amorphous Ge44As13Te34Se9; ML-r2SCAN+rVV10 (remark: a learned potential made the glass); Young's modulus (Y) 30 GPa
a-As12Sb20Se68; ML-r2SCAN+rVV10 (remark: a learned potential made the glass); Young's modulus (Y) 17 GPa
a-(In2O3)0.684(SiO2)0.246(Al2O3)0.07; ML-r2SCAN+rVV10 (remark: a learned potential made the glass); Young's modulus (Y) 103 GPa
amorphous Ge55Ti17Te28; ML-r2SCAN+rVV10 (remark: a learned potential made the glass); Young's modulus (Y) 54 GPa